Neural-network predictions for real and hypothetical materials (not calculations):

When Nb on Hf's site in Hf3ZrS8 in R-3m is calculated with ML-HSE (remark: further charges may be stable), the (-/0) level relative to the valence band maximum is 1.54 eV.

When a Cr self-interstitial in monoclinic Cr3RuO6 in C2, no. 5 is calculated with ML-r2SCAN with HSE06 band edges (remark: further charges may be stable), the (-/0) level relative to the valence band maximum is 2.07 eV.

When I on Se's site in RbAgSe4 in P212121 is calculated with ML-DD-RSH-CAM (remark: further charges may be stable), the (-/0) level relative to the valence band maximum is 1.26 eV.

When a P dopant on a S site in olivine-type magnesium thioaluminate is calculated with ML-r2SCAN with HSE06 band edges (remark: further charges may be stable), the (-/0) level relative to the valence band maximum is 1.61 eV.

We ran ML-r2SCAN with HSE06 band edges on O on Cl's site in BaCl2 in Pnma (remark: further charges may be stable) and found that its (-/0) level relative to the valence band maximum is 2.48 eV.

When a C dopant on a N site in tetragonal MgGa2SiN4 in I-42m, no. 121 is calculated with ML-r2SCAN with HSE06 band edges (remark: further charges may be stable), the (-/0) level relative to the valence band maximum is 2.07 eV.

We ran ML-r2SCAN with HSE06 band edges on F on O's site in Ca3ZrHf2O9 in P21/c (remark: further charges may be stable) and found that its (-/0) level relative to the valence band maximum is 5.71 eV.

When Hg on the Te site in monoclinic MgHg2Te3 in Cc, no. 9 is calculated with ML-r2SCAN+rVV10 with HSE06 band edges (remark: further charges may be stable), the (-/0) level relative to the valence band maximum is 1.03 eV.

We ran ML-HSE on H on the Cl site in monoclinic Tl2(SH)Cl in P21/m, no. 11 (remark: further charges may be stable) and found that its (-/0) level relative to the valence band maximum is 1.45 eV.

We ran ML-HSE on a Co dopant on a Zn site in monoclinic ordered Mg0.75Zn0.25O in Cm, no. 8 (remark: further charges may be stable) and found that its (-/0) level relative to the valence band maximum is 4.61 eV.

When Ba on the Sc site in orthorhombic BaNiSc2S4 in Cmcm, no. 63 is calculated with ML-r2SCAN+rVV10 with HSE06 band edges (remark: further charges may be stable), the (-/0) level relative to the valence band maximum is 0.06 eV.

We ran ML-r2SCAN+rVV10 with HSE06 band edges on a Si dopant on an Al site in cubic ordered In0.75Al0.25Sb in P-43m, no. 215 (remark: further charges may be stable) and found that its (-/0) level relative to the valence band maximum is 1.04 eV.

We ran ML-r2SCAN with HSE06 band edges on a Se monovacancy in triclinic ordered SrNiBi2Te3.75Se1.25 in P1, no. 1 (remark: further charges may be stable) and found that its (-/0) level relative to the valence band maximum is 0.65 eV.

When Se on the As site in orthorhombic CsAsSe2 in Pbca, no. 61 is calculated with ML-HSE (remark: further charges may be stable), the (-/0) level relative to the valence band maximum is 0.82 eV.

When Se on the Si site in triclinic K2SiSe3 in P-1, no. 2 is calculated with ML-HSE (remark: further charges may be stable), the (-/0) level relative to the valence band maximum is 1.90 eV.

When an As dopant on a Te site in triclinic BaCd6Te6S in P-1, no. 2 is calculated with ML-r2SCAN+rVV10 with HSE06 band edges (remark: further charges may be stable), the (-/0) level relative to the valence band maximum is 0.21 eV.

We ran ML-r2SCAN with HSE06 band edges on a Ca dopant on a Ba site in monoclinic Ba2Lu2O5 in C2/m, no. 12 (remark: further charges may be stable) and found that its (-/0) level relative to the valence band maximum is 4.36 eV.

We ran ML-DD-RSH-CAM on a Li dopant on a Ca site in tuite (tricalcium orthophosphate) (remark: further charges may be stable) and found that its (-/0) level relative to the valence band maximum is 1.84 eV.

When S on the Rh site in rhombohedral MgRh2S4 in R-3m, no. 166 is calculated with ML-HSE (remark: further charges may be stable), the (-/0) level relative to the valence band maximum is 1.14 eV.

When a Co dopant on a Ca site in orthorhombic CaSnSbP in I212121, no. 24 is calculated with ML-HSE (remark: further charges may be stable), the (-/0) level relative to the valence band maximum is 0.64 eV.

We ran ML-DD-RSH-CAM on a Mn dopant on a Sn site in kesterite AZTS (remark: further charges may be stable) and found that its (-/0) level relative to the valence band maximum is 0.62 eV.

When a Bi dopant on a N site in tetragonal dilithium cyanamide in I4/mmm, no. 139 is calculated with ML-DD-RSH-CAM (remark: further charges may be stable), the (-/0) level relative to the valence band maximum is 5.35 eV.

We ran ML-HSE on a Ni dopant on a Be site in clinobarylite (BaBe2Si2O7) (remark: further charges may be stable) and found that its (-/0) level relative to the valence band maximum is 5.08 eV.

We ran ML-HSE on a Li dopant on a Zn site in monoclinic ordered ZnSnAs0.5P1.5 in C2, no. 5 (remark: further charges may be stable) and found that its (-/0) level relative to the valence band maximum is 0.01 eV.